| formula | space group | theory | high-frequency dielectric constant |
|---|---|---|---|
| Ba2CrSe4 | Pnma | ML-r²SCAN+rVV10 and HSE06 | 7.1 |
| triclinic Ca3Ba3Si4H4O12 | #1 | ML-HSE06 hybrid DFT | 3.0 |